compound; symmetry; method; remark; result
Sn-terminated Ti₂SnC(0001)/CuPd(110) interface; -; ML-r2SCAN+rVV10; this method failed a lab check; work of adhesion (limited to the metal's work of cohesion) 2.90 J/m²
film of Er(0001) on cubic GaN(100); -; ML-r2SCAN+rVV10 with HSE06 band edges; "this method failed a lab check; 4f levels left out"; barrier height Φ_Bp 1.86 eV
monoclinic Cd1 S1 Se1 Zn1; Cc, monoclinic; ML-HSE06 hybrid DFT; -; refr. index 2.37
hexagonal As2 Ca1 Pd4 Sr1; P-6m2, hexagonal; ML-r2SCAN meta-GGA; -; interband ε_2 at 3 eV 6.85